Calculated results with some random noise added

formula  symmetry  system  theory  result
SiO2  P3221  bromine interstitial migration, α-quartz, charge state +1  approximate r²SCAN  energy barrier for migration along [0 0 1] 0.44 eV
InGaAs2  P-4m2  vacancy-assisted diffusion of substitutional antimony on arsenic sites, ordered zinc-blende, charge state +1  approximate r²SCAN  3D migration barrier 2.56 eV
BN  F-43m  potassium interstitial migration, zinc-blende, charge state +1  approximate r²SCAN  3D migration barrier 1.7 eV
LaAlO3  R-3c  chromium interstitial migration, rhombohedral, charge state +2, unpaired electrons: 4  approximate HSE  3D migration barrier 2.23 eV
HfSiO4  I41/amd  Pt migration by the interstitial mechanism, zircon-type, charge 0  approximate r²SCAN  energy barrier for migration along [0 0 1] 0.85 eV
GeO2  P42/mnm  potassium interstitial migration, rutile, charge state +1  approximate r²SCAN  energy barrier for migration along [0 0 1] 0.16 eV
HfZrO4  Pc  nitrogen interstitial migration, ordered ferroelectric, charge state -3  approximate r²SCAN  energy barrier for migration along [1 0 0] 1.81 eV